Surrogate-model predictions

[ML-estimated r²SCAN+rVV10] Fm-3m lead selenide (110)/Fm-3m cesium hexafluorogermanate (110) junction: work of separation = 0.3 J m⁻²
[ML-estimated r²SCAN+rVV10] P63mc indium nitride (0001)B/P42/nmc hafnium oxide (101) junction: work of separation = 2.7 J m⁻²
[ML-estimated r²SCAN+rVV10] P63/mmc Ti2GaN(0001)/P63/mcm Hf5Si3(10-10) junction: work of separation = 4.6 J m⁻²
[ML-estimated r²SCAN+rVV10] P4/mbm RbAlF4(001) on P63mc CdSe(11-20): work of separation = 0.2 J m⁻²
[ML-estimated r²SCAN+rVV10] Fm-3m iridium(110)/Pnma calcium orthogermanate (010) junction (remark: this method failed a lab check: work of separation): work of separation = 1.4 J m⁻²
[ML-estimated r²SCAN+rVV10] Pm-3m Ni3Ge(111) on R-3c Al2O3(0001) (remark: this method failed a lab check: work of separation): work of separation = 1.1 J m⁻²
[ML-estimated r²SCAN+rVV10] I41/amd dimolybdenum nitride (100)/Pnma ZrPtGe(001) junction: work of separation = 3.4 J m⁻²
[ML-estimated r²SCAN+rVV10] AgMg(110)/molybdenum mononitride (10−10) stack (remark: this method has passed no lab check, and failed one on pairs that react): work of separation = 2 J m⁻²
[ML-estimated r²SCAN+rVV10] Pm-3m FeNi3(100)/Pm-3n V3Ge(100) junction: work of separation = 5 J m⁻²
[ML-estimated r²SCAN+rVV10] R-3c tellurium trioxide (01-12)/P21 ditellurium pentoxide (100) junction: work of separation = 1.5 J m⁻²
[ML-estimated r²SCAN+rVV10] lanthanum(111)/Si-terminated titanium silicon carbide (0001) stack (remark: this method has passed no lab check, and failed one on pairs that react): work of separation = 3.3 J m⁻²
[ML-estimated r²SCAN+rVV10] R-3m boron subphosphide (10-11)/Fd-3m MgRh2O4(110) junction: work of separation = 3.6 J m⁻²
[ML-estimated r²SCAN+rVV10] Immm V3B4(001)/R-3 barium hexafluorostannate (11-20) junction (remark: this method failed a lab check: work of separation): work of separation = 1.7 J m⁻²
[ML-estimated r²SCAN+rVV10] Cmcm nickel monoboride (110)/Pnma Ru4Si3(001) junction: work of separation = 4.2 J m⁻²
[ML-estimated r²SCAN+rVV10] W(110) on TiSi2(111) (C54 structure) (remark: this method has passed no lab check, and failed one on pairs that react): work of separation = 4.1 J m⁻²
[ML-estimated r²SCAN+rVV10] Fm-3m calcium(110)/P-3m1 tantalum hemicarbide (01-11) junction: work of separation = 1.9 J m⁻²
[ML-estimated r²SCAN+rVV10] P63/mmc cadmium(10-10)/Cmcm Zr3AlN(010) junction: work of separation = 2.8 J m⁻²
[ML-estimated r²SCAN+rVV10] R-3m LiPb(11-20) on Fd-3m Si(100) (remark: this method failed a lab check: work of separation): work of separation = 1.5 J m⁻²
[ML-estimated r²SCAN+rVV10] Fm-3m cesium zirconium chloride (110)/F-43m titanium nickel tin (110) junction: work of separation = 0.4 J m⁻²
[ML-estimated r²SCAN+rVV10] Pa-3 palladium diantimonide (100)/Pmmn copper monotelluride (001) junction: work of separation = 0.4 J m⁻²
[ML-estimated r²SCAN+rVV10] Pnma SRO(010)/Pnma strontium stannate (010) junction (remark: this method failed a lab check: work of separation): work of separation = 3.1 J m⁻²
[ML-estimated r²SCAN+rVV10] P-4m2 Si3Ge(110) [diamond structure (100)]/Fdd2 Sr3As4(010) junction: work of separation = 1.2 J m⁻²
[ML-estimated r²SCAN+rVV10] Pna21 cadmium diphosphide (100)/I-42d zinc germanium phosphide (100) junction: work of separation = 1.1 J m⁻²
[ML-estimated r²SCAN+rVV10] F-43m silicon carbide (111)B/P63/mmc potassium bismuthide (0001) junction: work of separation = 1.7 J m⁻²
[ML-estimated r²SCAN+rVV10] P21/m HfS3(001) on R-3 MgTiO3(01-12): work of separation = 0.4 J m⁻²
[ML-estimated r²SCAN+rVV10] Pm-3m Cu3Au(100)/Pm-3n tungsten(100) junction: work of separation = 4.8 J m⁻²
[ML-estimated r²SCAN+rVV10] Pm-3m HfIr3(111) on R-3m GaGeTe(0001) (remark: this method failed a lab check: work of separation): work of separation = 1.2 J m⁻²
[ML-estimated r²SCAN+rVV10] Pm-3m NbIr3(100)/Fd-3m HfW2(110) junction: work of separation = 5.7 J m⁻²
[ML-estimated r²SCAN+rVV10] P63/mmc ruthenium(10-11)/Pnma cobalt monoboride (001) junction: work of separation = 5.1 J m⁻²
[ML-estimated r²SCAN+rVV10] R-3m Ti5Al2C3(0001)/I4/mcm Zr2Ni(101) junction: work of separation = 3.6 J m⁻²
[ML-estimated r²SCAN+rVV10] P63/mmc titanium(10-10)/I4/mcm dimolybdenum boride (001) junction: work of separation = 5.2 J m⁻²
[ML-estimated r²SCAN+rVV10] Cmcm vanadium monoboride (010)/R-3m diyttrium carbide (0001) junction: work of separation = 3.4 J m⁻²